Estimates, from a fitted model

Each compound, then its ML-estimated Debye temperature [K]
As2 O8 Sr3, 388
Nb$_{0.8}$Hf$_{0.2}$, 227
As4 Pd4 Ta2 Zr1, 251
La7 Ru3, 158
Ba1 Bi2 Cr1 Fe1, 166
Co1 Nb3, 399
PrSi$_{0.55}$Os$_{2.45}$C, 305
CuSb, 241
La2Ir2O7, 391
Ni2 Pb1 Sc1 [No. 225], 278
SbRhO, 382
Ca1 In2 Pt3, 258
FeNi1.88Cu0.12S4 [Fd-3m], 357
Ca3 Mg3 Pb3 Tc2, 223
CuRh$_{2}$Se$_{2.24}$Te$_{1.76}$, 187
LaFeAsO$_{0.9}$F$_{0.1}$, 315